Estimates for ideal, clean interfaces

We ran ML-predicted r2SCAN+rVV10 on Sc$_{2}$Si$_{2}$O$_{7}$ (110) (thortveitite structure) with a Ni (001) overlayer (remark: this method failed a lab check: a work of adhesion's change between two substrates) and found that its work of separation is 1.21 J/m². When AgInO$_{2}$ (01$\bar{1}$2) deposited on FeF$_{2}$ (110) is calculated with ML-predicted r2SCAN+rVV10, the work of separation is 1.42 J/m². We ran ML-predicted r2SCAN+rVV10 on AuSn (10$\bar{1}$1) deposited on LaOF (101) (remark: this method failed a lab check: work of separation) and found that its work of separation is 0.66 J/m². When Rh (111) deposited on Bi$_{2}$Ru$_{2}$O$_{7}$ (111) is calculated with ML-predicted r2SCAN+rVV10, the work of separation is 2.54 J/m².